Approximate values from a learned model (not simulated directly)

Formula & Symmetry & Method & Hole mass [m_e] \\
\hline
Mo1 O6 Os1 Pb1 & P312, no. 149 & ML-r²SCAN+U & 1.18 \\
In1 Mg2 N4 P1 & I-42m, no. 121 & ML-r²SCAN+rVV10 & 1.39 \\
CaGdPH2 & Cmcm & ML-DFT (r2SCAN) & 0.319 \\
Na4LiGaCu2O4 & P42/mnm & ML-DFT (r2SCAN) & 5.4 \\
Cs1 Fe1 Ir2 O7 & P-1, no. 2 & ML-DFT (r2SCAN) & 3.7 \\
Ba1 F22 W2 Xe5 & Fmmm, no. 69 & ML-DFT (r2SCAN) & 5.7 \\
U2Tl2In2Sn3Te12 & Cmc21 & ML-r²SCAN+rVV10 & 1.60 \\
Cd1 F2 O6 P2 & P-3m1, no. 164 & ML-r²SCAN+rVV10 & 2.68 \\
K2 Mo1 O6 Pa1 & I4/mmm, no. 139 & ML-DFT (r2SCAN) & 4.3 \\
Na2 S3 Se1 Sn1 Sr1 & P1, no. 1 & ML-r²SCAN+rVV10 & 1.33 \\
RbAlP2S7 & C2 & ML-r²SCAN+rVV10 & 2.12 \\
BaNdBeO2(BO3) & Pm & ML-DFT (r2SCAN) & 1.86 \\
RuAl4Cl2 & I4/m & ML-r²SCAN+rVV10 & 1.31 \\
MnZrO3 & Pnma & ML-r²SCAN+U & 6.5 \\
As2 Cs4 S5 & Cm, no. 8 & ML-r²SCAN+rVV10 & 5.2 \\
F6 Fr2 K1 Rh1 & Fm-3m, no. 225 & ML-DFT (r2SCAN) & 33 \\
Al4 Cu1 O10 Sr3 & P-3, no. 147 & ML-DFT (r2SCAN) & 16.3 \\
CaAl2SiO6 & P-1 & ML-DFT (r2SCAN) & 4.7 \\
Br6 K2 W1 & C2/m, no. 12 & ML-r²SCAN+rVV10 & 3.10 \\
LaO2 & C2/c & ML-r²SCAN+rVV10 & 2.50 \\
Ce1 K3 Sc3 Se8 & C2/c, no. 15 & ML-r²SCAN+rVV10 & 1.26 \\
CaZrSnO5 & C2/c & ML-DFT (r2SCAN) & 2.79 \\
Fe1 O6 P1 Ra2 & Fm-3m, no. 225 & ML-r²SCAN+U & 1.83 \\
MgCoO(AsO4) & P-1 & ML-r²SCAN+U & 3.6 \\